Estimates, from a fitted model

For each compound: ML-estimated static dielectric constant; ML-estimated enthalpy of formation [eV/atom]
Cs0.1Rb0.9Cl | 5.0, -2.2
ScTaO4 | 23, -3.5
EuSmO3 | 21, -3.6
NiI2H4Cl8 | 4.8, -0.55
In3Zn5BrO9 | 11, -1.8
Al0.9Ga0.1As | 10, -0.57
Sc0.11Al0.89N | 11, -1.7
Mg2B2Se5 | 9, -0.78
Ba2Mg0.96Zn0.04WO6 | 18, -3.0
NaFeSe2 | 13, -0.73
orthorhombic Ti2N2O (Cmc21) | 33, -2.0
CdH2 | 13, 0.17
CoMnDy2O6 | 16, -2.9
Bi3TaO7 | 90, -1.8
K2C2O5N0.8B0.2H5S2 | 5.4, -1.1
Cd2GdO8RbSn2 | 14, -2.1
AgTa0.3Nb0.7O3 | 310, -2.1
CdSr2Si2O7 | 9, -3.0
cubic V4SiS8 (F-43m) | 13, -1.1
Ba2Tb0.1Yb0.9Ce0.018NbO6.036 (Fm-3m) | 35, -3.5
neodymium magnesium titanate | 26, -3.6
ZnNb2Sr3O9 | 46, -3.0
tellurium dichloride | 9, -0.51
Al3HoCa4O10 | 12, -3.5